crystal, symmetry, method, remark, result
amorphous Ni40Mo30Sc30 oxide, -, ML-r²SCAN+rVV10, a learned potential made the glass, Young's modulus 87 GPa
Sc4Rh2PdAu, Cm, ML-r²SCAN, -, shear modulus 37.8 GPa